Values estimated by a neural network for real and hypothetical materials.

## ZnPdWO₆ (P312), (0001)-oriented surface
ML-r2SCAN meta-GGA results
valence band maximum below the vacuum level: 7.75 eV